{"compound": "SrRhTi", "space_group": "P4/nmm", "method": "ML-DFT-r2SCAN", "absorption of a small sphere in water (700 to 1350 nm) [μm²/μm³]": 6.5}
{"compound": "trigonal Nd3Se4", "space_group": "P-3", "method": "ML-DFT-r2SCAN", "reflectance (633 nm) [%]": 18}
{"compound": "rhombohedral Sc4AgS2", "space_group": "R-3m", "method": "ML-DFT-r2SCAN", "zero point energy [meV/atom]": 36}
{"compound": "Sc2InS", "space_group": "R-3m", "method": "ML-DFT-r2SCAN", "volume [Å³/atom]": 21}
{"compound": "triclinic C9H13N3O", "space_group": "P-1", "method": "ML-r²SCAN+rVV10 shifted to the HSE06 gap", "estimated onset above band gap [eV]": 0.06}
{"compound": "orthorhombic CoRu5Al6", "space_group": "Immm", "method": "ML-DFT-r2SCAN", "permittivity at 633 nm (ε2)": 7}
{"compound": "monoclinic C13H12O3", "space_group": "P2_1", "method": "ML-r²SCAN+rVV10 shifted to the HSE06 gap", "estimated onset above band gap [eV]": 0.05}
{"compound": "rhombohedral SrRh2Ir", "space_group": "R-3m", "method": "ML-DFT-r2SCAN", "resistivity times mean free path along best axis [×10⁻¹⁶ Ω m²]": 11}
{"compound": "monoclinic MnNb12Cu3SnSb5", "space_group": "C2", "method": "ML-DFT-r2SCAN", "largest atomic moment [μB]": 3.4}
{"compound": "hexagonal Ba3Mg4Nb3Ag12", "space_group": "P6_3/m", "method": "ML-DFT-r2SCAN", "resistivity times mean free path along worst axis [×10⁻¹⁶ Ω m²]": 47}
{"compound": "trigonal LiBaSbCl6", "space_group": "P312", "method": "ML-r²SCAN+rVV10", "electron mass (in the ab plane) [m_e]": 1.4}
{"compound": "tetragonal Y3MoMn2", "space_group": "P4/mmm", "method": "ML-DFT-r2SCAN", "interband ε2 (1.25 eV)": 29}
{"compound": "trigonal MgZn2Sn3Ge3", "space_group": "P3m1", "method": "ML-DFT-r2SCAN", "cohesive energy [eV/atom]": 2.9}
{"compound": "trigonal CsNaOsF6", "space_group": "P312", "method": "ML-r²SCAN+rVV10", "distance to the next valence band of its spin [eV]": 0.63}
{"compound": "monoclinic Ag2CdPdF6", "space_group": "C2/m", "method": "ML-r²SCAN + spin-orbit coupling", "conduction spin splitting [meV]": 0}
{"compound": "tetragonal Ag2RhBi", "space_group": "P4/mmm", "method": "ML-DFT-r2SCAN", "daylight through a 10 nm film [%]": 23}
{"compound": "Fe2Ti24O51", "space_group": "Pmm2", "method": "ML-r²SCAN shifted to the HSE06 gap", "refractive index at 589 nm": 2.4}
{"compound": "monoclinic KReO3S", "space_group": "P2_1/c", "method": "ML-DFT-HSE06", "reflectance below the gap": 0.07}
{"compound": "rhombohedral MgInAsS", "space_group": "R3m", "method": "ML-r²SCAN+rVV10", "estimated least direct gap slope with log volume [eV]": -3.3}
{"compound": "triclinic C10H8FCuN2S", "space_group": "P-1", "method": "ML-r²SCAN+rVV10", "universal anisotropy index": 5}
{"compound": "monoclinic Ca3YCu2Se9", "space_group": "Pm", "method": "ML-DFT-r2SCAN", "cohesive energy [eV/atom]": 4.0}
{"compound": "rhombohedral Cs5AgSb2", "space_group": "R-3m", "method": "ML-r²SCAN+rVV10 shifted to the HSE06 gap", "birefringence at 589 nm": 1.1}
{"compound": "monoclinic V2Ti4In3C3", "space_group": "P2/m", "method": "ML-DFT-r2SCAN", "cohesive energy [eV/atom]": 5.5}
{"compound": "monoclinic Mg3UTl3Te6S", "space_group": "P2/c", "method": "ML-DFT-r2SCAN", "hydrostatic bulk modulus [GPa]": 30}